# Values estimated by a neural network for known or invented materials (not first-principles results)

When Ba₂Cd₂P₂Sb₂Si [P2₁/c, #14] is calculated with ML-r²SCAN, the Poisson ratio is 0.268.
When Pd7Cu [Fm-3m] is calculated with ML-r²SCAN, the Poisson ratio is 0.360.
When SrCaEuO3 [P-3m1] is calculated with ML-r²SCAN, the Poisson ratio is 0.240.
We ran ML-r²SCAN on intermetallic LaPtIn₆ [P4/mmm, #123] and found that its Poisson ratio is 0.342.
We ran ML-r²SCAN on intermetallic Ba₆MgZn₅ [Cmmm, #65] and found that its Poisson ratio is 0.227.
When ordered HfTe₁.₅S₁.₅Au₂ [P2₁/m, #11] is calculated with ML-r²SCAN+rVV10, the Poisson ratio is 0.328.
When intermetallic Sr₆MgGa₅ [Cmmm, #65] is calculated with ML-r²SCAN, the Poisson ratio is 0.221.
When intermetallic TiV₈W₃ [P3m1, #156] is calculated with ML-r²SCAN, the Poisson ratio is 0.335.
When CaNi4Si [P6/mmm] is calculated with ML-r²SCAN, the Poisson ratio is 0.288.
We ran ML-r²SCAN+rVV10 on Sc₃Si₆Te₅Zr₄ [C2/m, #12] and found that its Poisson ratio is 0.218.
We ran ML-r²SCAN on ordered Rh₂ZnAl₀.₅Ga₀.₅ [P4/mmm, #123] and found that its Poisson ratio is 0.291.
When Mg2Ni3Ga [P63/mmc] is calculated with ML-r²SCAN, the Poisson ratio is 0.281.
When the copper hydride CuH₂ [P4₂/mnm, #136] is calculated with ML-r²SCAN, the Poisson ratio is 0.357.
When the lithium yttrium sulfide LiYS₂ [R3̄m, #166] is calculated with ML-r²SCAN, the Poisson ratio is 0.249.
When intermetallic CaScHfIr₂ [P2, #3] is calculated with ML-r²SCAN, the Poisson ratio is 0.358.
When Li₇Mg₂O₁₂Si₂Ta [Cc, #9] is calculated with ML-r²SCAN, the Poisson ratio is 0.247.
We ran ML-r²SCAN on LaRh2Al3 [P6/mmm] and found that its Poisson ratio is 0.304.
When Cs6Al2Hg3Te9 [I23] is calculated with ML-r²SCAN+rVV10, the Poisson ratio is 0.293.
When AsCrLa₄Se₂ [P2/m, #10] is calculated with ML-r²SCAN+rVV10, the Poisson ratio is 0.273.
We ran ML-r²SCAN on Tb3GaAlGe2 [Imm2] and found that its Poisson ratio is 0.217.
We ran ML-r²SCAN on Ca3YRhO6 [P-1] and found that its Poisson ratio is 0.306.
We ran ML-r²SCAN on LaMg2Ni4 [Immm] and found that its Poisson ratio is 0.327.
We ran ML-r²SCAN on CoAsP [Pmn21] and found that its Poisson ratio is 0.200.
We ran ML-r²SCAN+rVV10 on BiFO [P4/nmm, #129] and found that its Poisson ratio is 0.341.